Surrogate-model predictions

| Formula | Theory | Remark | Work of separation [J/m²] |
|---|---|---|---|
| C2/m Nb6C5(021) on Cmcm TaB(010) | estimated r²SCAN+rVV10 | - | 4.2 |
| CaIr₂P₂ (0001) with a WS₂ (0001) overlayer | estimated r²SCAN+rVV10 | - | 0.6 |
| Fm-3m LaH2(110) on P-6m2 MoC(10-10) | estimated r²SCAN+rVV10 | - | 2.3 |
| GdGaO₃ (110) with a NbIr₃ (111) overlayer | estimated r²SCAN+rVV10 | this method failed a lab check: work of separation | 2.3 |